Worth remembering: Sc8Sr3TiSm6O26 has an ML-estimated Poisson's ratio ν of 0.28.